Estimated by a model fitted to DFT

surrogate r2SCAN+rVV10 predicts that YB12(110) on a Cs(110) substrate has a work of separation of 1.15 J/m².

surrogate r2SCAN+rVV10 gives Pm-3m ScPd3(110) on Cc Cu2GeSe3(010) (remark: this method failed a lab check: work of separation) a work of separation of 2.3 J/m².

surrogate r2SCAN+rVV10 gives Cd(0001) on HfSi(111) (FeB structure) (remark: this method has passed no lab check, and failed one on pairs that react) a work of separation of 1.62 J/m².

surrogate r2SCAN+rVV10 predicts that CoSi2(110) on a NaCl(100) substrate (remark: this method failed a lab check: work of separation) has a work of separation of 0.33 J/m².

surrogate r2SCAN+rVV10 gives Im-3m Na(111) on I41/amd LuPO4(100) (remark: this method failed a lab check: work of separation) a work of separation of 0.71 J/m².

surrogate r2SCAN+rVV10 gives Ca(111) deposited on rutile-structured SnO2(101) (remark: this method failed a lab check: a work of adhesion's change between two substrates) a work of separation of 4.07 J/m².

surrogate r2SCAN+rVV10 predicts that Fm-3m SrCl2(111) on P3121 GaAsO4(0001) has a work of separation of 0.99 J/m².

surrogate r2SCAN+rVV10 gives VTc(110) on a Pt2Si3(0001) substrate a work of separation of 3.96 J/m².

surrogate r2SCAN+rVV10 predicts that KI(100) on an InSe(0001) [P-6m2] substrate has a work of separation of 0.2 J/m².

surrogate r2SCAN+rVV10 predicts that HfSi(001) on a TaO2(110) substrate has a work of separation of 2.06 J/m².

surrogate r2SCAN+rVV10 gives NdOCl(001) on a trigonal La2O3(0001) substrate a work of separation of 0.42 J/m².

surrogate r2SCAN+rVV10 predicts that TlF(001) on a CsICl2(11-20) substrate has a work of separation of 0.26 J/m².

surrogate r2SCAN+rVV10 predicts that Im-3m W(100) on R-3m YOF(0001) (remark: this method failed a lab check: work of separation) has a work of separation of 1.14 J/m².

surrogate r2SCAN+rVV10 gives Fm-3m GeTe(100) on P-1 In4Sn3O12(001) a work of separation of 0.98 J/m².

surrogate r2SCAN+rVV10 predicts that OsSb2(101) on a CdTe(100) substrate has a work of separation of 0.86 J/m².

surrogate r2SCAN+rVV10 predicts that Ta2C(0001) on a TaTe2(20-1) substrate has a work of separation of 1.8 J/m².